At the ML-r2SCAN shifted to the HSE06 gap level, Rb3Li2Y3OsAuO12 (P-1) shows a birefringence value (Δn) at λ = 589 nm of 0.57.
At the ML-r2SCAN+rVV10 shifted to the HSE06 gap level, Cs2SnBr2Cl2 (I4/mmm, No. 139) shows a birefringence value (Δn) at λ = 589 nm of 0.236.
According to ML-r2SCAN shifted to the HSE06 gap, TlPtF7 (P2_1/c, No. 14) has a birefringence value (Δn) at λ = 589 nm of 0.047.
At the ML-r2SCAN shifted to the HSE06 gap+SOC level, LaIn3O4Br4 (Amm2) shows a birefringence value (Δn) at λ = 589 nm of 0.124.